Machine-learning estimates, not calculations

Task: estimate the ML-estimated r²SCAN+rVV10 result for tetragonal TiAlN2(110) [rock salt (100)] on trigonal tellurium(10-10) (remark: this method failed a lab check: work of separation).
Answer: ideal work of separation (W_sep) 0.81 J/m²

Task: estimate the ML-estimated r²SCAN+rVV10 result for niobium(110) on B-terminated aluminium diboride-structured niobium diboride (0001) (remark: this method has passed no lab check, and failed one on pairs that react).
Answer: separation work 6.19 J/m²

Task: estimate the ML-estimated r²SCAN+rVV10 result for P42/nmc ZrO2(100) on F-43m ZnS(110).
Answer: ideal work of separation (W_sep) 0.66 J/m²

Q: What does ML-estimated r²SCAN+rVV10 give for CuAu(101) on Ti-terminated 211 MAX-structured Ti2SC(0001) (remark: this method has passed no lab check, and failed one on pairs that react)?
A: The separation work is 3.91 J/m².

Q: What does ML-estimated r²SCAN+rVV10 give for tantalum(110) on O-terminated delafossite-structured PdCoO2(0001) (remark: this method has passed no lab check, and failed one on pairs that react)?
A: The separation work is 5.41 J/m².

Q: What does ML-estimated r²SCAN+rVV10 give for P42/mnm Ti2N(110) on Ibam V6Si5(011)?
A: The ideal work of separation (W_sep) is 4.49 J/m².

Task: estimate the ML-estimated r²SCAN+rVV10 result for L12 HfIr3(111) on orthorhombic platinum tetrafluoride (100) (remark: this method failed a lab check: work of separation).
Answer: ideal work of separation (W_sep) 2.64 J/m²

Q: What does ML-estimated r²SCAN+rVV10 give for cubic thorium mononitride (100) on tetragonal V3B2(100)?
A: The ideal work of separation (W_sep) is 3.4 J/m².

Q: What does ML-estimated r²SCAN+rVV10 give for orthorhombic indium monosulfide (010) on cubic indium antimonide (110)?
A: The ideal work of separation (W_sep) is 0.63 J/m².

Q: What does ML-estimated r²SCAN+rVV10 give for F-43m ZnSe(110) on R-3m NaInSe2(10-14)?
A: The ideal work of separation (W_sep) is 0.45 J/m².

Q: What does ML-estimated r²SCAN+rVV10 give for bcc niobium(110) on α-Ti3AlC2(0001)?
A: The ideal work of separation (W_sep) is 4.47 J/m².

Q: What does ML-estimated r²SCAN+rVV10 give for tetragonal Hf5Te4(110) on tetragonal bismuth oxyfluoride (001) (remark: this method failed a lab check: work of separation)?
A: The ideal work of separation (W_sep) is 0.88 J/m².

Q: What does ML-estimated r²SCAN+rVV10 give for P-3m1 HfS2(0001) on Fm-3m SrS(100)?
A: The ideal work of separation (W_sep) is 0.36 J/m².

Task: estimate the ML-estimated r²SCAN+rVV10 result for I41md NbP(001) on I4/mmm Ba2ZrO4(001) (remark: this method failed a lab check: work of separation).
Answer: ideal work of separation (W_sep) 1.15 J/m²

Task: estimate the ML-estimated r²SCAN+rVV10 result for Al3Sc(111) on BN(0001) (layered boron nitride structure) (remark: this method failed its lab check).
Answer: separation work 0.33 J/m²

Task: estimate the ML-estimated r²SCAN+rVV10 result for orthorhombic Cu3Sn(001) on orthorhombic palladium monogermanide (101).
Answer: ideal work of separation (W_sep) 1.88 J/m²

Q: What does ML-estimated r²SCAN+rVV10 give for I4/mmm K2MgH4(001) on P41212 MgAs4(101)?
A: The ideal work of separation (W_sep) is 0.52 J/m².

Q: What does ML-estimated r²SCAN+rVV10 give for Pnma SrZrO3(001) on Fm-3m Ba2MgWO6(110)?
A: The ideal work of separation (W_sep) is 1.3 J/m².

Task: estimate the ML-estimated r²SCAN+rVV10 result for Fm-3m YH2(111) on Cmcm HfGe2(010).
Answer: ideal work of separation (W_sep) 2.24 J/m²

Q: What does ML-estimated r²SCAN+rVV10 give for orthorhombic zirconium digermanide (010) on cubic ScPt(110)?
A: The ideal work of separation (W_sep) is 2.63 J/m².

Task: estimate the ML-estimated r²SCAN+rVV10 result for L12 NbRh3(110) on rutile iridium oxide (100).
Answer: ideal work of separation (W_sep) 3.92 J/m²

Task: estimate the ML-estimated r²SCAN+rVV10 result for molybdenum(110) on carbon(0001) (graphite type) (remark: this method failed its lab check).
Answer: separation work 0.91 J/m²

Task: estimate the ML-estimated r²SCAN+rVV10 result for cubic HfRu(100) on delafossite PtCoO2(0001).
Answer: ideal work of separation (W_sep) 7.06 J/m²

Task: estimate the ML-estimated r²SCAN+rVV10 result for hexagonal Ta2AlC(0001) on cubic PtSn2(111).
Answer: ideal work of separation (W_sep) 2.73 J/m²

Q: What does ML-estimated r²SCAN+rVV10 give for FeB-type zirconium monogermanide (010) on fcc palladium(111)?
A: The ideal work of separation (W_sep) is 4.03 J/m².

Q: What does ML-estimated r²SCAN+rVV10 give for hexagonal lithium peroxide (10-10) on rock-salt terbium nitride (100)?
A: The ideal work of separation (W_sep) is 2.15 J/m².

Q: What does ML-estimated r²SCAN+rVV10 give for Fm-3m Cu(100) on R-3 CaPdF6(10-11) (remark: this method failed a lab check: work of separation)?
A: The ideal work of separation (W_sep) is 2.47 J/m².

Q: What does ML-estimated r²SCAN+rVV10 give for anti-ThCr2Si2-type Gd2BiO2(103) on cubic PdCu3(110)?
A: The ideal work of separation (W_sep) is 1.74 J/m².

Q: What does ML-estimated r²SCAN+rVV10 give for orthorhombic Pd3S(001) on cubic Sc3InN(110)?
A: The ideal work of separation (W_sep) is 3.92 J/m².

Q: What does ML-estimated r²SCAN+rVV10 give for orthorhombic scandium monosilicide (111) on hcp osmium(10-11)?
A: The ideal work of separation (W_sep) is 5.16 J/m².

Task: estimate the ML-estimated r²SCAN+rVV10 result for tetragonal molybdenum dioxide (101) on orthorhombic Nb3B4(001).
Answer: ideal work of separation (W_sep) 3.54 J/m²

Task: estimate the ML-estimated r²SCAN+rVV10 result for tetragonal bismuth oxychloride (001) on trigonal AgScSe2(10-10).
Answer: ideal work of separation (W_sep) 0.35 J/m²